Values estimated by a neural network for materials that may not exist (not first-principles results):

Sc5Zn (P4/mmm) | ML-r2SCAN meta-GGA | shear modulus: 37.8 GPa